# Estimates from a network trained on simulations for known or invented materials (not simulated directly)

RbAgRuF6 (Ima2) / ML-r2SCAN / mean electron effective mass: 30 electron masses
KNa₃Li₃₂Se₁₂N₄ (P2, #3) / ML-r2SCAN, without spin-orbit coupling, over all directions / mean electron effective mass: 0.4 electron masses
Na₃PtRh₃O₈ (C2/m, #12) / ML-r2SCAN / mean electron effective mass: 1.7 electron masses
MgAl₂Se₂S₂ (R-3m, #166) / ML-r2SCAN+rVV10 / mean electron effective mass: 0.4 electron masses
NaBeIn2(PO4)3 (C2/c) / ML-r2SCAN / mean electron effective mass: 0.5 electron masses
BaSr₃Cu₈(BS₃)₈ (P222, #16) / ML-r2SCAN / mean electron effective mass: 2.6 electron masses
Ge₇H₆Cl₄N₂O₂ (P-1, #2) / ML-r2SCAN+rVV10 / mean electron effective mass: 1.4 electron masses
NaCuZnSnSe₄ (P1, #1) / ML-r2SCAN+rVV10 / mean electron effective mass: 0.17 electron masses
C₆H₃B₃F₉K₃ (P-1, #2) / ML-r2SCAN+rVV10 / mean electron effective mass: 5 electron masses
C₁₀H₆N₂O₄S₂ (P2₁/c, #14) / ML-r2SCAN+rVV10 / mean electron effective mass: 5 electron masses
Cs₄WMoO₈ (Cm, #8) / ML-r2SCAN / mean electron effective mass: 5 electron masses
Tl₃PaS₄ (Cmce, #64) / ML-r2SCAN+rVV10 / mean electron effective mass: 6 electron masses
Li₆MnSe₄ (P4₂/nmc, #137) / ML-r2SCAN / mean electron effective mass: 0.9 electron masses
Sr₂YbSbO₆ (R-3, #148) / ML-r2SCAN / mean electron effective mass: 20 electron masses
C₆H₄Cl₂CuPd₂ (P2₁/c, #14) / ML-r2SCAN+rVV10 / mean electron effective mass: 4 electron masses
NdTa₇O₁₉ (P-6c2, #188) / ML-r2SCAN / mean electron effective mass: 3 electron masses